tetragonal IrMn3Pt2 (space group P4/mmm) by ML-DFT (r2SCAN) -> cohesive energy with SOC 5.0 eV atom⁻¹
orthorhombic AuSi3Ti2 (space group Imm2) by ML-DFT (r2SCAN) -> cohesive energy with SOC 4.9 eV atom⁻¹
orthorhombic MgPt3Si2 (space group Cmmm) by ML-DFT (r2SCAN) -> cohesive energy with SOC 5.0 eV atom⁻¹
Mg3Zn16Fe14Ag11 (space group P4/mbm) by ML-DFT (r2SCAN) -> cohesive energy with SOC 2.8 eV atom⁻¹